# ML estimates for known or invented materials

* HgCu3TeI3 in No. 160, N_{i} defect: an ML model of the study of a defect (r2SCAN, against HSE06's band edges) (remark: further charges may be stable) defect's formation energy in mid-gap, under the growth that favours it 3.6 eV
* Hf2MnTe in P4/mmm: ML-r2SCAN plasma frequency 3.6 eV
* Pt (001)/fluorite-type CeO2 (111) interface: ML-r2SCAN+rVV10 (remark: this method failed a lab check) work of separation 1.6 J/m²
* amorphous Sr54Si39Cr7 oxynitride with 20% N: ML-r2SCAN (remark: a learned potential made the glass) formation energy -2.8 eV/atom
* Ca6MoWN8 in P-1, Ca and Mo on each other's sites, charge: 0: ML-r2SCAN energy to exchange two nearby atoms 4.0 eV
* Al0.0625Ga0.9375As/Al0.875Ga0.125As0.9375Sb0.0625 heterojunction on GaSb(001): ML-HSE06 + spin-orbit coupling (remark: this method failed a lab check) electron barrier from the first layer into the second 0.6 eV
* Zr2Co in C2/m, (20-1) surface: an ML model of the study of adsorption in HSE06+D4 (starting from r2SCAN's structures) adsorption energy of N by HSE06+D4 -2.7 eV
* Pd6PtBi2 intermetallic in No. 12: ML-r2SCAN estimated band gap 0.0 eV